Machine-learning estimates, not calculations

{"compound": "Pm-3m LaPb3(100) on Cmcm Ca3VN3(100)", "method": "ML-estimated r²SCAN+rVV10", "remark": "this method failed a lab check: work of separation", "work of separation (WoS) [J/m2]": 0.83}
{"compound": "Fm-3m Rh(111) on Pm-3m LaPd3(110)", "method": "ML-estimated r²SCAN+rVV10", "work of separation (WoS) [J/m2]": 3.49}